Approximate values from a learned model for known or invented materials (not calculations).

RbCsTlF6 [Cm], at 300 K by ML-r²SCAN => upper cut-off frequency enclosing 90% of the integrated spectral thermal conductivity κ(ω) 104 1/cm
RaTaAsO6 [P-31c, #163], at 300 K by ML-r²SCAN => upper cut-off frequency enclosing 90% of the integrated spectral thermal conductivity κ(ω) 210 1/cm
BaBeZn2Se4 [I-42m, #121], at 300 K by ML-r²SCAN+rVV10 => upper cut-off frequency enclosing 90% of the integrated spectral thermal conductivity κ(ω) 108 1/cm
Cd2OS [Cmc2_1, #36], at 300 K by ML-r²SCAN => upper cut-off frequency enclosing 90% of the integrated spectral thermal conductivity κ(ω) 130 1/cm
Ba2GaTaO6 [C2/m, #12], at 300 K by ML-r²SCAN => upper cut-off frequency enclosing 90% of the integrated spectral thermal conductivity κ(ω) 269 1/cm
MgAs2O4 [P2_1/c, #14], at 300 K by ML-r²SCAN => upper cut-off frequency enclosing 90% of the integrated spectral thermal conductivity κ(ω) 166 1/cm
NaClSe4O8 [Cmcm], at 300 K by ML-r²SCAN => upper cut-off frequency enclosing 90% of the integrated spectral thermal conductivity κ(ω) 224 1/cm
Al2Te2S [P4_2/n, #86], at 300 K by ML-r²SCAN+rVV10 => upper cut-off frequency enclosing 90% of the integrated spectral thermal conductivity κ(ω) 134 1/cm
SrMg2WN4 [Pmn2_1, #31], at 300 K by ML-r²SCAN => upper cut-off frequency enclosing 90% of the integrated spectral thermal conductivity κ(ω) 158 1/cm
Cs2HgO2 [I4/mmm], at 300 K by ML-r²SCAN => upper cut-off frequency enclosing 90% of the integrated spectral thermal conductivity κ(ω) 87 1/cm
LiBaInF6 [P-31c, #163], at 300 K by ML-r²SCAN => upper cut-off frequency enclosing 90% of the integrated spectral thermal conductivity κ(ω) 128 1/cm
Ag2HgSiTe4 [I-42m], at 300 K by ML-r²SCAN+rVV10 => upper cut-off frequency enclosing 90% of the integrated spectral thermal conductivity κ(ω) 81 1/cm